Surrogate-model predictions for possibly hypothetical materials (not simulated directly):

amorphous Sb36Te41Ge23 was studied in ML-r²SCAN+rVV10 (remark: a learned potential made the glass), where its density equals 5.8 g/cc.
Within ML-r²SCAN+rVV10, titanium indium zirconium oxide glass (Ti₀.₄₂In₀.₃₅Zr₀.₂₃O₁.₈₂₅) (remark: a learned potential made the glass) is found to have a density of 5.3 g/cc.
Zr-P-Ta glass (6 at.% P and 5 at.% Ta, balance Zr) was studied in ML-r²SCAN (remark: a learned potential made the glass), where its density equals 6.9 g/cc.
Within ML-r²SCAN, amorphous Mo53Zr26Al12Nb9 (remark: a learned potential made the glass) is found to have a density of 8.0 g/cc.
Within ML-r²SCAN+rVV10, BSiPbON glass (19.6 at.% B, 18.4 at.% Si, 2 at.% Pb, 43.1 at.% O and 16.8 at.% N) (remark: a learned potential made the glass) is found to have a density of 2.5 g/cc.
Within ML-r²SCAN+rVV10, amorphous Si77N23 oxynitride with 60% N (remark: a learned potential made the glass) is found to have a density of 3.2 g/cc.
Within ML-r²SCAN+rVV10, Sb-Se-Ge glass (37 at.% Se and 24 at.% Ge, balance Sb) (remark: a learned potential made the glass) is found to have a density of 5.3 g/cc.
Ta-Ti-Si-O glass (cation ratio Ta:Ti:Si = 76:13:11) was studied in ML-r²SCAN+rVV10 (remark: a learned potential made the glass), where its density equals 6.6 g/cc.
silicon tin lithium oxide glass (Si₀.₅₄Sn₀.₄₁Li₀.₀₅O₁.₉₂₅) was studied in ML-r²SCAN+rVV10 (remark: a learned potential made the glass), where its density equals 3.9 g/cc.
amorphous Al83B17 was studied in ML-r²SCAN (remark: a learned potential made the glass), where its density equals 3.4 g/cc.
Within ML-r²SCAN, Fe-P-Co-Ni glass (12 at.% P, 11 at.% Co and 10 at.% Ni, balance Fe) (remark: a learned potential made the glass) is found to have a density of 7.6 g/cc.
Within ML-r²SCAN+rVV10, NbBaON glass (26.2 at.% Nb, 11.2 at.% Ba, 33.8 at.% O and 28.7 at.% N) (remark: a learned potential made the glass) is found to have a density of 5.1 g/cc.